| formula | method | remark | elastic modulus [GPa] |
|---|---|---|---|
| As40Ge31Te12S17 glass | ML-r²SCAN+rVV10 | a learned potential made the glass | 33.2 |
| Te24Al22Se54 glass | ML-r²SCAN+rVV10 | a learned potential made the glass | 22.7 |
| amorphous Al50P26Si12K12 oxide | ML-r²SCAN+rVV10 | a learned potential made the glass | 64 |
| 35.2Ta2O5–28.7La2O3–36.1HfO2 glass (mol%) | ML-r²SCAN+rVV10 | a learned potential made the glass | 96 |
| Mo54B22Fe19Ta5 glass | ML-DFT-r2SCAN | a learned potential made the glass; the modulus is about 15% above a fully relaxed glass's | 200 |
| 77TeO2–12MgO–11HfO2 glass (mol%) | ML-r²SCAN+rVV10 | a learned potential made the glass | 52.4 |
| 80Ta2O5–20Nb2O5 glass (mol%) | ML-r²SCAN+rVV10 | a learned potential made the glass | 86 |
| B57Si26H17 glass (ρ = 2.290 g/cm³) | ML-r²SCAN+rVV10 | a learned potential made the glass | 174 |
| amorphous Bi46Zr34Hf12Te8 oxide | ML-r²SCAN+rVV10 | a learned potential made the glass | 72 |
| amorphous C70H30 at 2.099 g/cm³ | ML-r²SCAN+rVV10 | a learned potential made the glass | 206 |
| 71.3GeO2–22.3SiO2–6.4Al2O3 glass (mol%) | ML-r²SCAN+rVV10 | a learned potential made the glass | 51.6 |
| amorphous Co55B20Zr25 | ML-DFT-r2SCAN | a learned potential made the glass; the modulus is about 15% above a fully relaxed glass's | 150 |
| Sn24B31Se28Te17 glass | ML-r²SCAN+rVV10 | a learned potential made the glass | 31.7 |
| 61.3In2O3–14.5GeO2–12.9MgO–11.3ZnO glass (mol%) | ML-r²SCAN+rVV10 | a learned potential made the glass | 106 |
| Si0.53B0.47O0.938N0.551 glass | ML-r²SCAN+rVV10 | a learned potential made the glass | 88 |
| amorphous C74Si22N4 at 2.501 g/cm³ | ML-r²SCAN+rVV10 | a learned potential made the glass | 238 |